## amorphous S52Ge37Te11
an ML model of a learned potential results
volumetric mass density: 3.3 g/cc

## amorphous Al2O3-SiO2-MgO (36.1 mol% SiO2 and 25 mol% MgO, balance Al2O3)
an ML model of a learned potential results
volumetric mass density: 2.7 g/cc

## amorphous Y58Si37Ti5 oxynitride with 14% N
an ML model of a learned potential results
volumetric mass density: 4.3 g/cc

## amorphous Te60Ge26As14
an ML model of a learned potential results
volumetric mass density: 5.2 g/cc

## amorphous Si72La15Mg13 oxynitride with 34% N
an ML model of a learned potential results
volumetric mass density: 3.4 g/cc

## amorphous Si0.64Zn0.31Sr0.05O1.43N0.14
an ML model of a learned potential results
volumetric mass density: 2.9 g/cc

## amorphous Sb78Al12Y6Mg4 oxide
an ML model of a learned potential results
volumetric mass density: 4.3 g/cc

## amorphous Al2O3-SrO-TiO2 (40.8 mol% Al2O3 and 8.5 mol% TiO2, balance SrO)
an ML model of a learned potential results
volumetric mass density: 3.5 g/cc

## amorphous Al50Sb31Si19 oxide
an ML model of a learned potential results
volumetric mass density: 3.4 g/cc

## amorphous Ge23In14S63
an ML model of a learned potential results
volumetric mass density: 3.2 g/cc

## amorphous S49Se29As22
an ML model of a learned potential results
volumetric mass density: 3.2 g/cc

## amorphous Al2O3-MgO-SiO2 (33.3 mol% Al2O3 and 21.3 mol% SiO2, balance MgO)
an ML model of a learned potential results
volumetric mass density: 2.8 g/cc